Estimates, from a fitted model

Columns: ML-estimated band-gap energy [electron volts]; ML-estimated isotropic shear modulus [GPa]; ML-estimated atomic volume [Å³]
In<sub>3</sub>Ni<sub>2</sub>I<sub>13</sub> is 1.69 7.1 38.0
NdPb5.92Be0.08ClO7 is 2.60 18.1 20.4
CaCe<sub>2</sub>Te<sub>4</sub> is 1.38 21.0 33.5
CuInS<sub>0.29</sub>Se<sub>1.71</sub> is 1.00 22.3 23.7
Cu<sub>1.2</sub>Ag<sub>0.8</sub>ZnSnSe<sub>4</sub> is 0.99 21.3 24.1
Cs2KAl3F12 is 10.48 26.6 14.91
Sn0.88Ca0.12Se is 0.80 20.2 27.1
Zn<sub>0.2</sub>Mn<sub>0.8</sub>Ga<sub>2</sub>Se<sub>4</sub> is 2.51 21.6 24.7
Na<sub>0.08</sub>Li<sub>0.92</sub>GaS<sub>2</sub> is 3.94 21.6 20.1
Sr3Ag2Ge2Se4S4 is 2.30 21.9 24.5
Mo<sub>0.96</sub>W<sub>0.04</sub>Te<sub>2</sub> is 0.89 28.9 24.9
Na<sub>2</sub>HgGe<sub>2</sub>S<sub>6</sub> is 2.69 11.9 24.0
CsSmZnS<sub>3</sub> (Cmcm, no. 63) is 3.23 18.6 27.5
FeNb(TeO4)2 is 2.48 43.1 13.58
K2CaNb2B4O13 is 3.88 33.6 13.02
HgBiSBr3 is 2.54 9.9 29.3